Estimates for ideal, clean interfaces

When a LiZn (111) [Fd-3m]/WC (10-11) [P-6m2] junction is calculated with ML-estimated r2SCAN+rVV10, the ideal work of separation is 2.68 J m⁻².
When Pm-3m FeCo(110) on Pm-3m ScRh3(100) is calculated with ML-estimated r2SCAN+rVV10, the ideal work of separation is 4.44 J m⁻².
When P-31m Ta2N(11-2-1) on P42/mnm TiO2(110) is calculated with ML-estimated r2SCAN+rVV10 (remark: this method failed a lab check: work of separation), the ideal work of separation is 2.27 J m⁻².
We ran ML-estimated r2SCAN+rVV10 on Fd-3m LuIr2(111) on Pna21 ZnSiN2(100) (remark: this method failed a lab check: work of separation) and found that its ideal work of separation is 2.8 J m⁻².
We ran ML-estimated r2SCAN+rVV10 on a NbAu2 (10-10) [P6/mmm]/SrMg2As2 (10-11) [P-3m1] junction (remark: this method failed a lab check: work of separation) and found that its ideal work of separation is 1.76 J m⁻².
We ran ML-estimated r2SCAN+rVV10 on a FeNi3 (100) [Pm-3m]/Ho (10-11) [P63/mmc] junction and found that its ideal work of separation is 3.82 J m⁻².
When a Mo2N (001) [I41/amd]/MoSi2 (001) [I4/mmm] junction is calculated with ML-estimated r2SCAN+rVV10, the ideal work of separation is 3.26 J m⁻².
We ran ML-estimated r2SCAN+rVV10 on Pm-3n Mo3Ge(111) on Pm-3n W(111) and found that its ideal work of separation is 6.15 J m⁻².
When a CaAg (111) [Cmcm]/PdCu3 (100) [Pm-3m] junction is calculated with ML-estimated r2SCAN+rVV10, the ideal work of separation is 2.48 J m⁻².
When a NiAl (110) [Pm-3m]/BaNbO3 (110) [Pm-3m] junction is calculated with ML-estimated r2SCAN+rVV10, the ideal work of separation is 1.52 J m⁻².
When an AlAs (110) [F-43m]/ZnGeAs2 (101) [I-42d] junction is calculated with ML-estimated r2SCAN+rVV10, the ideal work of separation is 0.93 J m⁻².
When Be(0001) on HfSiO4(101) (zircon structure) is calculated with ML-estimated r2SCAN+rVV10 (remark: this method failed a lab check: a work of adhesion's change between two substrates), the ideal work of separation is 0.99 J m⁻².
We ran ML-estimated r2SCAN+rVV10 on Fm-3m Co(111) on Pm-3m BaSnO3(110) (remark: this method failed a lab check: work of separation) and found that its ideal work of separation is 2.16 J m⁻².
When a Fe3Al (100) [Fm-3m]/Co2MnAl (111) [Fm-3m] junction is calculated with ML-estimated r2SCAN+rVV10, the ideal work of separation is 5.22 J m⁻².
When an Al (111) [Fm-3m]/Ni2Ge (001) [Pnma] junction is calculated with ML-estimated r2SCAN+rVV10, the ideal work of separation is 3.85 J m⁻².
We ran ML-estimated r2SCAN+rVV10 on a WC (10-11) [P-6m2]/Na2O (110) [Fm-3m] junction (remark: this method failed a lab check: work of separation) and found that its ideal work of separation is 1.85 J m⁻².